Values estimated by a neural network for real and hypothetical materials (not simulated directly).

[ML-r2SCAN + SOC] CsVO2(SO4) (R32): r2SCAN band gap with spin-orbit coupling = 2.10 eV
[ML-r2SCAN + SOC] Sb2O3 (P-3m1): r2SCAN band gap with spin-orbit coupling = 2.27 eV
[ML-r2SCAN + SOC] AlGeS3 (C2/m): r2SCAN band gap with spin-orbit coupling = 1.87 eV
[ML-r2SCAN + SOC] Ba2Mg3Nb10O30 (P1): r2SCAN band gap with spin-orbit coupling = 2.93 eV
[ML-r2SCAN + SOC] C12H17ClN4Se (P-1): r2SCAN band gap with spin-orbit coupling = 2.86 eV
[ML-r2SCAN + SOC] Al2InGa4Bi2AsS13 (C2/c): r2SCAN band gap with spin-orbit coupling = 1.43 eV
[ML-r2SCAN + SOC] Ca2PbF8 (I-42m): r2SCAN band gap with spin-orbit coupling = 3.41 eV
[ML-r2SCAN + SOC] C8H10N2O7S (P-1): r2SCAN band gap with spin-orbit coupling = 3.34 eV